Machine-learning estimates, not calculations

MoS2(0001) (R3m)/MgBr2(0001) (P-3m1) interface; estimated r2SCAN+rVV10; ideal work of separation 0.2 J m⁻²
PtSi(011) (Pnma)/Cu3Sn(100) (Pmmn) interface; estimated r2SCAN+rVV10; ideal work of separation 2.1 J m⁻²
Cr(110)/Ti-terminated 211 MAX-type Ti2SC(0001) interface; estimated r2SCAN+rVV10 (remark: this method has passed no lab check, and failed one on pairs that react); ideal work of separation 4.2 J m⁻²
HfIr3(111) (Pm-3m)/Pd2Si(0001) (P-62m) interface; estimated r2SCAN+rVV10; ideal work of separation 4 J m⁻²
Nb3Te4(10-10) (P6_3/m)/Cu6Sn5(001) (C2/c) interface; estimated r2SCAN+rVV10; ideal work of separation 1.3 J m⁻²
SrPd2(100) (Fd-3m)/LaCuOSe(102) (P4/nmm) interface; estimated r2SCAN+rVV10 (remark: this method failed a lab check: work of separation); ideal work of separation 1.3 J m⁻²
Pm-3m ErMg(111) on Fm-3m Cu(100); estimated r2SCAN+rVV10; ideal work of separation 2.8 J m⁻²
HoAs(100) (Fm-3m)/TiCoSb(110) (F-43m) interface; estimated r2SCAN+rVV10 (remark: this method failed a lab check: work of separation); ideal work of separation 1.6 J m⁻²
NbSi2(10-10) (P6_222)/WSi2(001) (I4/mmm) interface; estimated r2SCAN+rVV10; ideal work of separation 3.4 J m⁻²
Fd-3m Ge(110) on Pnma CaZrO3(010); estimated r2SCAN+rVV10; ideal work of separation 1 J m⁻²
Ir2P(100) (Fm-3m)/RbGeI3(100) (Pm-3m) interface; estimated r2SCAN+rVV10 (remark: this method failed a lab check: work of separation); ideal work of separation 1.5 J m⁻²
LuNbO4(110) (C2/c)/ZnSiN2(120) (Pna2_1) interface; estimated r2SCAN+rVV10; ideal work of separation 1.8 J m⁻²
CsCuO(010) (Cmcm)/V2O5(001) (P2_1/m) interface; estimated r2SCAN+rVV10; ideal work of separation 1 J m⁻²
RuAl(110)/rutile-type OsO2(101) interface; estimated r2SCAN+rVV10 (remark: this method has passed no lab check, and failed one on pairs that react); ideal work of separation 3.2 J m⁻²
CuAu(110) (P4/mmm)/CuInSe2(110) (I-42d) interface; estimated r2SCAN+rVV10 (remark: this method failed a lab check: work of separation); ideal work of separation 1.2 J m⁻²
TaSb2(001) (C2/m)/Ti5Se4(110) (I4/m) interface; estimated r2SCAN+rVV10; ideal work of separation 1.7 J m⁻²
LaYO3(100) (Pnma)/BeS(110) (F-43m) interface; estimated r2SCAN+rVV10; ideal work of separation 1.4 J m⁻²
MoSi2(101) (I4/mmm)/Co2FeAl(100) (Fm-3m) interface; estimated r2SCAN+rVV10; ideal work of separation 4.4 J m⁻²
TmMg(100) (Pm-3m)/PdHg(101) (P4/mmm) interface; estimated r2SCAN+rVV10; ideal work of separation 2.9 J m⁻²
P63/mmc Hf(10-11) on C2/m Pt3Si(10-1); estimated r2SCAN+rVV10; ideal work of separation 4.9 J m⁻²
R-3 La4Ti3O12(10-14) on I41/a SrMoO4(001); estimated r2SCAN+rVV10; ideal work of separation 1 J m⁻²
P-62m Pt2Ge(10-10) on P213 RhSi(110); estimated r2SCAN+rVV10; ideal work of separation 3.1 J m⁻²
TiSi2(010) (Fddd)/ScF3(100) (Pm-3m) interface; estimated r2SCAN+rVV10 (remark: this method failed a lab check: work of separation); ideal work of separation 0.7 J m⁻²
CaIn2P2(0001) (P6_3/mmc)/Bi2Te3(0001) (R-3m) interface; estimated r2SCAN+rVV10; ideal work of separation 0.9 J m⁻²
BaZrO3(100) (Pm-3m)/MgGeP2(001) (I-42d) interface; estimated r2SCAN+rVV10; ideal work of separation 1.3 J m⁻²
AlAs(110) (F-43m)/Nb2O5(100) (C2/c) interface; estimated r2SCAN+rVV10; ideal work of separation 0.9 J m⁻²
TbHg(110) (Pm-3m)/TaB2(10-12) (P6/mmm) interface; estimated r2SCAN+rVV10; ideal work of separation 3.1 J m⁻²
W(111) (Pm-3n)/GdVO4(100) (I4_1/amd) interface; estimated r2SCAN+rVV10 (remark: this method failed a lab check: work of separation); ideal work of separation 2.3 J m⁻²
P42/mnm RuO2(101) on Pm-3m LiTl(100); estimated r2SCAN+rVV10; ideal work of separation 2.6 J m⁻²
VB2(10-12) (P6/mmm)/LaGa2(10-12) (P6/mmm) interface; estimated r2SCAN+rVV10; ideal work of separation 2.7 J m⁻²
CaGeN2(110) (I-42d)/CaZn2P2(0001) (P-3m1) interface; estimated r2SCAN+rVV10; ideal work of separation 1.1 J m⁻²
Ta(100) (Im-3m)/ScPdSb(100) (F-43m) interface; estimated r2SCAN+rVV10 (remark: this method failed a lab check: work of separation); ideal work of separation 2.7 J m⁻²